Formula; Space group; Functional; Result
NaKRuCl6; R-3; ML-DFT-HSE06; predicted Eg^dir 1.64 eV
PdAl2I8; C2/m; ML-r2SCAN + spin-orbit coupling; valence-band spin splitting 0.00 meV